Machine-learning estimates, not calculations

Within ML-HSE06 hybrid DFT, the S_O-K_i associate in ferroelectric orthorhombic hafnium oxide is found to have a pair binding energy (neutral defects, energy released on pairing) of 0.35 eV.